Estimates, from a fitted model

compound | ML-estimated thermal conductivity [W/(m K)]
Ge2NiO5 = 7.5
CuCo0.31Si1.69S4 = 2.0
Cs3EuS3 (P213) = 0.8
Ga5O12Yb3 = 5.9
CdTl = 46
Ge2Nd2O7 = 2.2
VSbIr = 6.1
RbYHgW3O12 = 1.7
HoO3Au (Pnma) = 4.0
Zr0.59Ti0.41FeSb = 5.9
AuP2 = 2.7
Dy10Mn5O29Sr10 = 2.2
K2Ga2As2Se7 = 0.9
Nd3.94Bi0.06Au2O9 = 2.4
LiO7V2Yb = 2.6
BeAl1.97Ni0.03O4 = 29
NaHo(WO4)2 = 2.7
Ba3CaTe4 = 2.3
LiY0.96Er0.04F4 = 5.2
Li2S6SeZr = 1.7
In2Se2Ti3 = 1.7
ZrSi0.98O0.02 = 27
Na0.02Ag0.38InCu0.55Te2 (I-42d) = 1.5
Tm2Ga5AgS11 = 1.3